Neural-network predictions for possibly hypothetical materials (not simulated directly)

When Li₃S₃Sb (P3̄1m) is calculated with ML-DFT (r2SCAN), the modulus of rigidity (G) is 21.2 GPa. We ran ML-DFT (r2SCAN) on Ga₂MgPd₂ (C2/c) and found that its modulus of rigidity (G) is 37.5 GPa. We ran ML-DFT (r2SCAN) on CaIr₆NiPt₄W₃ (Fmm2) and found that its modulus of rigidity (G) is 122 GPa. We ran ML-DFT (r2SCAN) on Ba₆Pd₂Zn (C2/m) and found that its modulus of rigidity (G) is 6.1 GPa. When La₃O₁₄Sb₂Sc₂Y (P1̄) is calculated with ML-DFT (r2SCAN), the modulus of rigidity (G) is 80 GPa. We ran ML-r2SCAN+rVV10 on CaErSb24Ir8 (C2/m) and found that its modulus of rigidity (G) is 64 GPa. We ran ML-DFT (r2SCAN) on CuMg₁₄Sn (P6̄m2) and found that its modulus of rigidity (G) is 21.0 GPa. When AlAsSi₂ (P3m1) is calculated with ML-DFT (r2SCAN), the modulus of rigidity (G) is 52 GPa. We ran ML-DFT (r2SCAN) on AlAu₅La₄Sc₄Sn₃ (P3̄) and found that its modulus of rigidity (G) is 33.0 GPa. When Mn₃O₁₂SbSc₃Sn (R3) is calculated with ML-r2SCAN+U, the modulus of rigidity (G) is 74 GPa. We ran ML-DFT (r2SCAN) on Ba3W2Se4O21 (P-43n) and found that its modulus of rigidity (G) is 18.7 GPa. We ran ML-DFT (r2SCAN) on Cu₂OSe₂Si (Cmc2₁) and found that its modulus of rigidity (G) is 25.5 GPa. We ran ML-DFT (r2SCAN) on Ca₄CuPd₃ (P4/mmm) and found that its modulus of rigidity (G) is 24.0 GPa. When Mg₄Rh₃Zn (I4/mmm) is calculated with ML-DFT (r2SCAN), the modulus of rigidity (G) is 57 GPa. When Al₁₀CuMnRh₁₂ (P2₁/m) is calculated with ML-DFT (r2SCAN), the modulus of rigidity (G) is 106 GPa. We ran ML-DFT (r2SCAN) on BLaMoO₆ (P2₁) and found that its modulus of rigidity (G) is 33.4 GPa. When Eu2Ag2HPdAu3 (P3m1) is calculated with ML-DFT (r2SCAN), the modulus of rigidity (G) is 26.3 GPa. When C₁₃H₈Br₂O (C2/c) is calculated with ML-r2SCAN+rVV10, the modulus of rigidity (G) is 5.1 GPa. We ran ML-r2SCAN+rVV10 on GeMnNi₂O₆ (P6₃/mcm) and found that its modulus of rigidity (G) is 101 GPa. When As₂GaGeSi₄TaW₂ (P3̄m1) is calculated with ML-r2SCAN+rVV10, the modulus of rigidity (G) is 111 GPa. When CuGd2H2S2 (I4/mmm) is calculated with ML-DFT (r2SCAN), the modulus of rigidity (G) is 50 GPa. We ran ML-DFT (r2SCAN) on AsBi₁₅La₈O₄₈Sc₈ (P2₁/c) and found that its modulus of rigidity (G) is 55 GPa. We ran ML-r2SCAN+rVV10 on MgAl2B2 (P-3m1) and found that its modulus of rigidity (G) is 59 GPa. When BrCu₆O₈Y (Fm3̄m) is calculated with ML-DFT (r2SCAN), the modulus of rigidity (G) is 57 GPa.